Q: What does ML-r²SCAN+rVV10 give for Rh(001) on TiB(101) (FeB structure) (remark: this method failed a lab check)?
A: The Young–Dupré contact angle is 42 deg.

Task: estimate the ML-r2SCAN result for a Sr₃AlP₃(101̄1) slab (P6₃/m).
Answer: predicted E_gap at the surface 1.12 eV

Task: estimate the ML-r2SCAN result for Li₈Ni₃Ag₂Rh₃ (P4mm).
Answer: unscreened plasma energy of the conduction electrons 4.22 eV

Q: What does ML-r2SCAN give for Ba₅Pd₂O₁₂ (C2/m)?
A: The θD (from mean phonon frequency) is 542 K.

Task: estimate the ML-r2SCAN result for YSc₇Cu₇B₃ (P4₂nm).
Answer: stiffness matrix element C33 168 GPa

Task: estimate the ML-r²SCAN with spin–orbit coupling result for DyO₂ (R3̄c).
Answer: VB spin-splitting coefficient α 0.0000 eV Å

Task: estimate the ML-HSE06 result for a W substitutional on Zr (W_Zr) in Pb₂ZrTiO₆ (R3m) (remark: further charges may be stable).
Answer: Ec − ε(+1/0) 0.86 eV

Q: What does ML-r²SCAN with spin–orbit coupling give for Se₂₄H₃₀Ca₂N₂O₁₀ (P1̄)?
A: The VB spin-splitting coefficient α is 0.0000 eV Å.